Learned estimates of DFT results

Zr2AlRu3(113) surface (Amm2) | ML-r²SCAN | surface energy 2.3 J/m²